Output of a DFT surrogate for known or invented materials:

Mn(NH3)2Ni2O4 in C2/c, #15 by ML-r2SCAN+U+rVV10 and HSE06 → clamped-ion dielectric permittivity ε(∞) 3.27
AgY3Ti2O9 in P21212, #18 by ML-r2SCANh → clamped-ion dielectric permittivity ε(∞) 4.50
Bi12ZrO20 in P-421m, #113 by ML-r²SCAN → ε_elec from r2SCAN 5.71
Ni2FeF6 in P42/mnm, #136 by ML-HSE → clamped-ion dielectric permittivity ε(∞) 2.42
Fe2Cu3Si5O16 in R-3m by ML-HSE → clamped-ion dielectric permittivity ε(∞) 3.04
Sr3Cu6Si5Se14S2 in P-1, #2 by ML-r²SCAN → ε_elec from r2SCAN 6.74
NbAs2O8 in P-4n2 by ML-HSE → clamped-ion dielectric permittivity ε(∞) 3.30
SrZr(BO3)2 in R-3, #148 by ML-r²SCAN → ε_elec from r2SCAN 3.20
TlZn(SeO4)(OH) in P21/m by ML-HSE → clamped-ion dielectric permittivity ε(∞) 3.26
Na2ZrSnSe4 in P2/c by ML-r²SCAN → ε_elec from r2SCAN 9.3
C18H15Br2NO2 in Pc, #7 by ML-r²SCAN → ε_elec from r2SCAN 3.03
CaCuPtO4 in Imma, #74 by ML-HSE → clamped-ion dielectric permittivity ε(∞) 4.58
Ba2CaZn6Mo3N12 in P-1 by ML-HSE → clamped-ion dielectric permittivity ε(∞) 5.94
CsRbTm2V2O10 in C2/c, #15 by ML-r²SCAN → clamped-ion dielectric permittivity ε(∞) 3.28
Ni4BiMo10O29 in C2/m, #12 by ML-r2SCAN+U and HSE06 → clamped-ion dielectric permittivity ε(∞) 6.89
BiPbF7 in I-42m, #121 by ML-r²SCAN → clamped-ion dielectric permittivity ε(∞) 3.08
MgMnAl2O6 in R3 by ML-HSE → clamped-ion dielectric permittivity ε(∞) 4.14
MgMnBe2Te4 in I-4 by ML-r²SCAN → ε_elec from r2SCAN 6.51
YAsO4 in I41/amd, #141 by ML-r²SCAN → ε_elec from r2SCAN 3.33
K2Rb4As3F21 in C2/c, #15 by ML-r²SCAN → clamped-ion dielectric permittivity ε(∞) 1.93
Ba2BiFeO6 in Fm-3m, #225 by ML-HSE → clamped-ion dielectric permittivity ε(∞) 5.72
SrSb2O6 in C2/m, #12 by ML-r²SCAN → clamped-ion dielectric permittivity ε(∞) 3.27
KNa2AsS4 in I-42m, #121 by ML-r²SCAN → ε_elec from r2SCAN 3.78
Y2NiPdO6 in P21/c, #14 by ML-HSE → clamped-ion dielectric permittivity ε(∞) 5.77
MgZrO3 in R3c, #161 by ML-HSE → clamped-ion dielectric permittivity ε(∞) 3.78
BaLu6Hf7O24 in P21/m, #11 by ML-r²SCAN → clamped-ion dielectric permittivity ε(∞) 4.20
Ga2AlVO6 in P21/c, #14 by ML-r2SCAN+U and HSE06 → clamped-ion dielectric permittivity ε(∞) 3.88
La3ScO6 in R3, #146 by ML-r²SCAN → clamped-ion dielectric permittivity ε(∞) 4.25
Pb3GeO5 in P21 by ML-r²SCAN → ε_elec from r2SCAN 4.89
HfZrSb4O14 in R3, #146 by ML-r2SCAN0 → clamped-ion dielectric permittivity ε(∞) 3.64
Cs3SmSe3 in R3m, #160 by ML-r2SCAN and r2SCAN+rVV10 → clamped-ion dielectric permittivity ε(∞) 3.92
LaS2 in C2/m by ML-r²SCAN → ε_elec from r2SCAN 6.04